Machine-learning estimates, not calculations

At the surrogate r²SCAN+rVV10 level, Au(001) on TiO2(001) (anatase structure) (remark: this method failed a lab check: a work of adhesion's change between two substrates) shows an interface separation energy of 0.81 J/m2.
According to surrogate r²SCAN+rVV10, trigonal Ni2In3(01-11) on top of cubic Co2FeAl(100) has a work of separation per unit area of 2.84 J/m2.
According to surrogate r²SCAN+rVV10, cubic TmIn3(100) on top of cubic Pd13Te3(100) has a work of separation per unit area of 3.28 J/m2.
According to surrogate r²SCAN+rVV10, cubic TiRu(111) on top of orthorhombic MoP2(111) has a work of separation per unit area of 4.2 J/m2.